To the reader: each result here is what a machine-learned model estimates the named functional would give, not a calculation or measurement. Some random noise has been added.

The estimated r2SCAN functional places the relaxed work of separation (impurity left on the energetically preferred surface) for Pb(111)/B-terminated ZrB₂(0001) with boron at an areal density of 3.8 nm^-2 between film and substrate (remark: not checked against measurements) at about 0.3 J m-2.
Next is Ba on Ge's site next to Ca on Si's site in zinc-blende SiGe (F-43m, an ordered alloy), where estimated HSE06 puts the pairing energy (> 0 is attractive) for neutral defects at about 2.44 eV.
Evaluating the binding energy (positive means attraction) for neutral pair from neutral constituents for interstitial N next to interstitial W in zinc-blende SiGe (F-43m, an ordered alloy) with estimated HSE06 gives about 1.4 eV.
At the estimated HSE06 level, the pair binding energy (positive = bound) for neutral pair from neutral constituents for W_i-Br_Si in zinc-blende Si0.5Ge0.5 (F-43m, no. 216, chemically ordered alloy) is 1.6 eV.
